Estimates, from a fitted model

# ML-estimated bulk modulus [GPa]; ML-estimated average volume per atom [Å³]; ML-estimated heat of formation [eV/atom]; ML-estimated coefficient of linear thermal expansion [10⁻⁶/K]; ML-estimated Debye temperature [K]
Al0.64B0.16Co6.32W0.88 = 218, 11.4, -0.09, 11, 451
neodymium nickel selenide (Nd2NiSe4) = 69, 23, -1.60, 14, 240
samarium bismuth iridium oxide (Sm1.79Bi0.21Ir2O7) = 196, 12.5, -2.16, 7.3, 379
BaGe2Se7Zr = 31.8, 27, -1.05, 11, 195
dysprosium iron sulfide (DyFeS3) = 81, 19.1, -1.45, 13, 303
Sr0.882Ca0.098Mg0.022Mn0.992Cr0.006C2O6 = 87, 11.7, -2.17, 14, 444
cubic titanium iron oxide (Ti2Fe2O7) (Fd-3m, no. 227) = 203, 10.5, -2.57, 7.8, 628
Nb0.78Mo0.22 intermetallic = 189, 17.3, -0.07, 7.1, 294
FeZnSb2OF13 = 32.2, 13.8, -2.38, 17, 295
sodium zinc oxide (Na2ZnO2) = 62, 13.5, -1.64, 19, 415
Ce2Si4N6C = 169, 12.0, -1.43, 5.0, 641
hexagonal titanium aluminum niobium nitride (Ti2AlNb0.55N0.45) (P6_3/mmc, no. 194) = 151, 15.0, -0.78, 9, 535
Sn2ZrYb2Se2S7 = 49.4, 24, -1.32, 10, 238
Y0.92Ho0.08 = 41.1, 33, -0.08, 10, 229
LaNaSi3O8 = 77, 13.4, -3.26, 9, 475
AsIr = 201, 15.7, -0.33, 9, 290
K9HoP4 = 20.3, 34, -0.57, 34, 218
gadolinium scandium selenide (Gd0.62Sc1.38Se3) = 68, 24, -1.95, 13, 266
ruthenium germanide (Ru2Ge) = 236, 13.9, -0.12, 10, 360
Co0.9Ni0.1 intermetallic = 182, 11.2, -0.02, 12, 447
AlAs2N = 81, 16.9, -0.33, 8, 352
lanthanum zirconium zinc oxide (La2Zr3ZnO10) = 156, 13.3, -3.57, 10, 465
As0.9P0.1 = 37.8, 22, 0.00, 17, 250
chromium vanadium phosphide (Cr1.8V4.2P5) = 147, 13.2, -0.77, 11, 561